Estimated by a model fitted to DFT

Compound  Theory  Remark  Result
Si3Ge (112) [diamond structure (110)] on a CaTiO3 (001) substrate  surrogate r2SCAN+rVV10  -  work of interfacial separation 1.83 J/m2
ZrMo2 (111) on a ZrNi3 (0001) substrate  surrogate r2SCAN+rVV10  -  work of interfacial separation 4.81 J/m2
hexagonal YSi2 (10-10) on a HfH2 (101) substrate  surrogate r2SCAN+rVV10  -  work of interfacial separation 2.11 J/m2
Ta (110)/BN (110) (zinc blende structure)  surrogate r2SCAN+rVV10  this method failed its lab check  work of separation (WoS) 3 J/m2
Sr (001)/Pb-terminated PbTiO3 (100) (tetragonal perovskite structure)  surrogate r2SCAN+rVV10  this method failed a lab check: a work of adhesion's change between two substrates  work of separation (WoS) 0.97 J/m2
LaPd3 (100) on a zinc-blende BN (100) substrate  surrogate r2SCAN+rVV10  this method failed a lab check: work of separation  work of interfacial separation 2.43 J/m2
Ti3SiC2 (0001) on a BaHBr (001) substrate  surrogate r2SCAN+rVV10  this method failed a lab check: work of separation  work of interfacial separation 0.86 J/m2
BP (110) on a BaTe3 (100) substrate  surrogate r2SCAN+rVV10  -  work of interfacial separation 0.84 J/m2